Surrogate-model predictions

monoclinic HfO2 (P21/c), Ta on Hf's site next to Ti on Hf's site by surrogate DFT-HSE06 → association energy for Ta_Hf^1- + Ti_Hf^2- -> (Ta_Hf-Ti_Hf)^3- (isolated defects minus complex) -0.31 eV